Calculated results with some random noise added

Crystal, Space group, System, Method, Remark, Result
4H-SiC, -, Al_Si substitutional defect in the first coordination shell of a vacancy on the Si sublattice, approximate HSE06, Al_Si–v_Si(-1) can rearrange into a lower defect; Al_Si–v_Si can rearrange into a lower defect, transition level for -1/-2 relative to the VBM 1.93 eV
cubic In2O3, -, Zr occupying one In site in the first coordination shell of a single Ga atom replacing In, approximate HSE06, -, energy released by the reaction Ga_In(0) + Zr_In(+1) → Ga_In–Zr_In(+1) 0.16 eV
monoclinic ZrO2, P21/c, Al_Zr-N_O pair, approximate HSE06, -, energy gain upon Al_Zr(-1) + N_O(+4) → Al_Zr–N_O(+3) 3.16 eV
monoclinic HfO2, -, substitutional Sn on the Hf sublattice beside In on the Hf site, approximate HSE06, -, "binding energy, neutral complex from neutral partners -0.1 eV"
sinoite (Si2N2O), -, 1NN complex of one P atom in place of a host Si atom with one B atom in place of a host Si atom, approximate HSE06, -, neutral binding energy 4.9 eV
hexagonal GaN, -, C at a Ga site paired with Cd on the Ga site, approximate HSE06, -, stabilization energy of the pair in C_Ga(+1) + Cd_Ga(-1) → C_Ga–Cd_Ga(0) 0.99 eV
tetragonal SrTiO3, -, vacancy of O next to a vacancy of Ti, approximate HSE06, "sensitive to the host's soft mode; the perfect host can distort, which the reference lacks; the host may rearrange around v_O–v_Ti(+2); a lower state of v_O–v_Ti(+2) may be missing; the host may rearrange around v_Ti(0); v_Ti can rearrange into a lower defect", binding energy of the pair in charge state +2 0.92 eV
Si, -, "+1 state of the Co interstitial, diamond-cubic, unpaired electrons: 2", approximate HSE06, -, migration energy (in all three dimensions) 1.1 eV
α-quartz SiO2, P3221, C on O's site next to Hf on Si's site, approximate HSE06, C_O–Hf_Si(+3) has rearranged away from the named sites; C_O–Hf_Si(+3) may not be converged; C_O–Hf_Si(+2) may not be converged; the host may rearrange around C_O–Hf_Si(+2); the host may rearrange around C_O–Hf_Si(+3), +3/+2 transition level relative to the CBM (downward) 6.76 eV
HfZrO4, Pc, "substitutional Sc on the Hf sublattice beside C at an O site, an ordered alloy", approximate HSE06, the host may rearrange around C_O–Sc_Hf(+3); the host may rearrange around C_O(+4), binding energy (positive if they attract) (C_O(+4) + Sc_Hf(-1) → C_O–Sc_Hf(+3)) 1.05 eV
wurtzite AlN, -, nearest-neighbor pair of Hf at an Al site and a Be_Al substitution, approximate HSE06, -, binding energy for E_F pinned at the valence band's top 0.28 eV
zinc-blende SiGe, F-43m, "complex of the V_Si defect and C on the Si sublattice at nearest-neighbour separation, an ordered alloy", approximate HSE06, C_Si–v_Si(-2) can rearrange into a lower defect; C_Si–v_Si(-3) can rearrange into a lower defect; C_Si–v_Si can rearrange into a lower defect; at or just beyond a band edge in HSE06, energy of the -2/-3 transition above the valence band top 1.18 eV
corundum (Al2O3), -, one Mg atom in place of a host Al atom adjacent to N substituting for O, approximate HSE06, -, energy released by the reaction Mg_Al(-1) + N_O(+1) → Mg_Al–N_O(0) 0.61 eV
diamond-cubic Ge, Fd-3m, B_Ge-C_Ge pair, approximate HSE06, -, binding energy (positive if they attract) (between neutral defects) -0.36 eV
β-Ga2O3, -, nitrogen replacing an oxygen atom beside calcium substituting for gallium, approximate HSE06, -, "-1/-2 level, VBM-referenced 2.7 eV"
bulk 2H-WSe2, -, Re on W's site next to interstitial H, approximate HSE06, -, "+2/+1 level, VBM-referenced 0.54 eV"